CdLiSeBr in P3m1, #156; ML-HSE; predicted electronic band gap: 2.65 eV
Ni$_{14}$Mg$_{3}$La$_{3}$B$_{4}$ in I$\bar{4}$3d, #220; ML-HSE; predicted electronic band gap: 0.00 eV
Be2Al4SiGeN8 in I-42m; ML-GW (G0W0@r2SCAN); predicted electronic band gap: 5.74 eV
Cs2GeF6 in P-3m1; ML-HSE; predicted electronic band gap: 8.81 eV
ordered Cs$_{0.5}$Li$_{0.5}$MgSe$_{2}$ in P$\bar{1}$, #2; ML-HSE; predicted electronic band gap: 2.46 eV
Sn$_{2}$Ba$_{4}$Te$_{3}$F$_{6}$ in C2/m, #12; ML-HSE; predicted electronic band gap: 1.70 eV
GaRb$_{3}$Sb$_{2}$ in Ibam, #72; ML-HSE; predicted electronic band gap: 1.12 eV
cadmium metaarsenate in P321, #150; ML-HSE; predicted electronic band gap: 3.35 eV
BP$_{3}$O$_{6}$N$_{2}$ in P1, #1; ML-HSE; predicted electronic band gap: 7.64 eV
C$_{16}$H$_{20}$CaO$_{12}$P$_{2}$ in P$\bar{1}$, #2; ML-HSE; predicted electronic band gap: 4.17 eV
ReCoNd$_{2}$O$_{6}$ in P2$_{1}$/c, #14; ML-HSE (remark: 4f levels left out); predicted electronic band gap: 1.66 eV
In$_{8}$C$_{3}$O in P6$_{3}$mc, #186; ML-HSE; predicted electronic band gap: 0.00 eV
ZnCa$_{4}$Se$_{3}$ in Immm, #71; ML-HSE; predicted electronic band gap: 0.00 eV
Bi$_{3}$Al$_{2}$Cs$_{3}$ in P2$_{1}$/m, #11; ML-DD-r2SCANH with spin-orbit coupling; predicted electronic band gap: 1.19 eV
ordered BeZn$_{2}$Si$_{2}$GeAs$_{1.5}$P$_{4.5}$ in C2, #5; ML-HSE; predicted electronic band gap: 1.72 eV
Cu4Sb12Pd9Pt3Au2 in Pbam; ML-HSE; predicted electronic band gap: 0.00 eV